monoclinic La<sub>6</sub>BBi<sub>2</sub> in P2<sub>1</sub>/c was studied in ML-r2SCAN+rVV10, where its density of states at the Fermi level with spin-orbit coupling equals 0.62 per eV per atom.